Estimated by a model fitted to DFT

formula	method	remark	result
YNi2(111) [Fd-3m]/YbHg(100) [Pm-3m] stack	ML-r²SCAN+rVV10	-	interface separation energy 2.55 J m⁻²
Fm-3m Cu(100) on I-42d CuInTe2(001)	ML-r²SCAN+rVV10	this method failed a lab check: work of separation	interface separation energy 1.71 J m⁻²
TiAl(101) on IrO2(110) (rutile structure)	ML-r²SCAN+rVV10	this method has passed no lab check, and failed one on pairs that react	work of interfacial separation per unit area 4.64 J m⁻²
Al(110) [Fm-3m]/Mo3Ge(100) [Pm-3n] stack	ML-r²SCAN+rVV10	-	interface separation energy 3.94 J m⁻²
MoB(001) [I4_1/amd]/Au(110) [Fm-3m] stack	ML-r²SCAN+rVV10	-	interface separation energy 2.58 J m⁻²
MgF2(100) [P4_2/mnm]/PbTiO3(100) [P4mm] stack	ML-r²SCAN+rVV10	-	interface separation energy 0.69 J m⁻²
P(010) [Cmce]/IrSb3(110) [Im-3] stack	ML-r²SCAN+rVV10	-	interface separation energy 1.07 J m⁻²
Rb2TeCl6(111) [Fm-3m]/KAuO2(001) [Pmmm] stack	ML-r²SCAN+rVV10	-	interface separation energy 0.26 J m⁻²